Estimates, from a fitted model

We take the ML-estimated coefficient of linear thermal expansion of CaMg$_{3}$Sc$_{3.8}$Fe$_{0.2}$O$_{12}$ to be 15.4 10⁻⁶/K.